Calculated results with some random noise added

We ran approximate HSE06 on a complex of a C_Si substitution and interstitial K in α-quartz SiO2 and found that its transition level above valence band (+2/+1) is 0.97 eV.
When an As_N substitution beside aluminum at a gallium site in wurtzite GaN (P63mc) is calculated with approximate HSE06, the +1/0 level relative to the VBM is 0.7 eV.